Sr₀.₅Pb₀.₅Ti₀.₇₅Ge₀.₂₅O₃–lanthanum aluminate heterointerface, (001) orientation, at the in-plane lattice constant of SrTiO₃; an ML model of a dielectric-dependent hybrid+SOC (remark: this method failed a lab check); conduction band offset (LaAlO₃ relative to Sr₀.₅Pb₀.₅Ti₀.₇₅Ge₀.₂₅O₃): 1.72 eV
strontium titanate–LaAl₀.₅Ga₀.₅O₃ heterointerface, (001) orientation, at the in-plane lattice constant of LaScO₃; an ML model of a dielectric-dependent hybrid+SOC (remark: this method failed a lab check); conduction band offset (LaAl₀.₅Ga₀.₅O₃ relative to SrTiO₃): 1.69 eV